Estimated by a model fitted to DFT

[surrogate HSE06] HfO2 in Pca21, complex of W replacing a Hf atom and a Zr atom occupying a Hf site (remark: shallow levels aren't counted): ε(-1/-3) above the valence band maximum = 5.11 eV
[ML-estimated HSE06] corundum (Al2O3), Ag substituting for Al as a nearest neighbour of the Ni interstitial (remark: shallow levels aren't counted): +1/0 level relative to the VBM = 1.79 eV